Task: estimate the ML-r²SCAN result for neutral V_C in C18H10Cl2N4O4 (No. 2) (C-rich chemical potentials).
Answer: formation energy E_f 0.36 eV

Q: What does ML-r²SCAN give for neutral V_Na in GaLi2Na (No. 225) (Na-rich chemical potentials)?
A: The formation energy E_f is 0.40 eV.